Approximate values from a learned model for real and hypothetical materials (not first-principles results):

Crystal; Symmetry; System; Theory; Remark; Result
SrTiO3/CaTi0.75Ge0.25O3 on SrTiO3(001); -; -; an ML model of a dielectric-dependent hybrid+SOC; this method failed a lab check; electron barrier from the first layer into the second 0.24 eV
LaScO₃/LaₓY₁₋ₓScO₃ (x = 0.5) interface, strained to Ba₀.₅Pb₀.₅SnO₃ (001); -; -; an ML model of a dielectric-dependent hybrid+SOC; this method failed a lab check; electron barrier from the first layer into the second 0.03 eV
ZrGa₂/InGaAs₂(001) interface; -; -; ML-DFT (r2SCAN); -; interface energy 0.57 J/m²
NdPt₃B; Pmn2₁, no. 31; -; ML-DFT (r2SCAN); 4f levels left out; estimated band gap 0.00 eV
a-Ca₀.₅₂Ta₀.₃₇B₀.₁₁O₀.₉₉₈N₀.₄₀₈; -; -; ML-r2SCAN+rVV10; a learned potential made the glass; formation energy -2.62 eV/atom
Ga7Cu3SiRu2; C2/m; -; ML-r2SCAN+rVV10; -; shear modulus 63 GPa
Zn₂SnO₄(001) [spinel (100)]/Sb₂S₃(100) heterojunction; -; -; ML-r2SCAN+rVV10 with HSE06 band edges; -; valence offset (film less substrate) -1.45 eV
Ba3Ag2; I4/mmm; -; ML-r2SCAN+rVV10; -; plasma frequency 3.42 eV
P42/mnm GeO2(100) on I4/mmm K2HgO2(110); -; -; ML-r2SCAN+rVV10 with HSE06 band edges; -; valence offset (film less substrate) -2.84 eV
a-Ta₀.₈₆Lu₀.₀₉Si₀.₀₅O₁.₁₆₈N₀.₈₁₁; -; -; ML-r2SCAN+rVV10; a learned potential made the glass; Young's modulus 134 GPa
MgO₂H₂(0001)/GeSe(001) heterojunction; -; -; ML-r2SCAN+rVV10 with HSE06 band edges; -; valence offset (film less substrate) -1.12 eV
Ca₂Br₃F; C2/m, no. 12; -; ML-r2SCAN+rVV10; -; hole mass 2.19 m_e
BaₓCa₁₋ₓGeO₃ (x = 0.5)/K₀.₅Ag₀.₅Ta₀.₇₅Sb₀.₂₅O₃ interface, strained to LaAl₀.₇₅Ga₀.₂₅O₃ (001); -; -; an ML model of a dielectric-dependent hybrid+SOC; this method failed a lab check; electron barrier from the first layer into the second 1.57 eV
SrSi6; Cmcm; (100) surface; ML-DFT (r2SCAN); -; work function 3.76 eV
a-Si₀.₅₄La₀.₃₈Al₀.₀₈O₁.₂₆₅N₀.₃₃₆; -; -; ML-hybrid DFT (HSE06); a learned potential made the glass; estimated gap with tail states 4.52 eV
AlPO₄(10-10) grown on GeS(100); -; -; ML-r2SCAN+rVV10; this method failed a lab check; work of separation 0.21 J/m²
Zn8TeIr2Pd3; Cmcm; -; ML-DFT (r2SCAN); -; estimated band gap 0.00 eV
BaAu₂O₄(100)/PrAlO₃(01-12) heterojunction; -; -; ML-r2SCAN+rVV10 with HSE06 band edges; 4f levels left out; valence offset (film less substrate) 0.10 eV
Ni(111)/W-terminated W₂B(001); -; -; ML-r2SCAN+rVV10; this method failed a lab check; work of separation 5.55 J/m²
MgI₂(0001)/SnSb₂Te₄(0001) heterojunction, fit 2; -; -; ML-r2SCAN+rVV10 with HSE06 band edges; -; valence offset (film less substrate) -2.13 eV
TaSb₂(10-1)/rhombohedral LaAlO₃(01-12) interface; -; -; ML-r2SCAN+rVV10 with HSE06 band edges; this method failed a lab check; electron barrier 2.43 eV
Al0.4375Ga0.5625As/Al0.6875Ga0.3125As on ZnS0.3125Se0.6875(001); -; -; ML-HSE06+SOC; this method failed a lab check; hole barrier from the first layer into the second 0.14 eV
ZrPt; P4/nmm, no. 129; (210) slab; ML-DFT (r2SCAN); -; work function 3.78 eV
ordered PbTe₀.₇₅S₀.₂₅; R-3m, no. 166; (10-11) slab, from the bulk band edges; ML-r2SCAN+rVV10; -; ionization energy 4.47 eV
InP/In₀.₄₃₇₅Al₀.₅₆₂₅As₀.₆₂₅P₀.₃₇₅ interface, strained to InAs (001); -; -; ML-HSE06+SOC; this method failed a lab check; electron barrier from the first layer into the second 0.40 eV
β-Ga₂O₃/β-AlGaO₃ interface, strained to β-Al₁.₂₅Ga₀.₇₅O₃ (−201); -; -; an ML model of a dielectric-dependent hybrid+SOC; this method failed a lab check; hole barrier from the first layer into the second 0.22 eV
Ag₂SnTeSe₂; Imm2, no. 44; (110) slab; ML-DFT (r2SCAN); -; adsorption energy of O by r2SCAN 1.83 eV
SiO₂(001) (P4₁2₁2) grown on Ta₂Te₃(20-1); -; -; ML-r2SCAN+rVV10; this method failed a lab check; work of separation 0.59 J/m²
ScCo/Ge(111) interface; -; -; ML-DFT (r2SCAN); -; interface energy -0.10 J/m²
SrMgIn2Ga2; P-3m1; -; ML-DFT (r2SCAN); -; bulk modulus 42.8 GPa
InCa2NbN4; Pmn21; (110) surface; ML-DFT (r2SCAN); -; surface energy 1.00 J/m2
TaB/β-Ga₂O₃(-201) interface; -; -; ML-DFT (r2SCAN); -; interface energy 0.48 J/m²